AlGaAs (Al content 25%)/GaPSb (Sb content 43.75%) interface, strained to GaAs (001) by ML-HSE06+SOC (remark: this method failed a lab check) -> electron barrier from the first layer into the second 0.2 eV
orthorhombic TaZr$_{12}$Ge$_{3}$ (space group No. 47) by ML-DFT (r2SCAN) -> plasma frequency 2.5 eV
trigonal CdAl$_{2}$GeAs$_{4}$ (space group No. 150) by ML-HSEsol -> predicted band gap 1.3 eV
tungsten(100) (Im$\bar{3}$m)/4H silicon carbide (0001)A stack by ML-r2SCAN+rVV10 (remark: this method failed a lab check) -> work of separation 6.6 J/m²